Q: What does ML-r2SCAN with HSE06 band edges give for a native O interstitial (O_i) in Ca5Nb4O15 (space group P-3m1, trigonal) (under the most favorable growth conditions for the defect) (remark: further charges may be stable)?
A: The formation energy with Fermi level in mid gap is 2.0 eV.

Task: estimate the ML-r2SCAN with HSE06 band edges result for Bi-site Zr (Zr_Bi) in Bi3TeI3F4 (space group P3m1, trigonal) (remark: further charges may be stable).
Answer: transition level above valence band (+1/0) 1.9 eV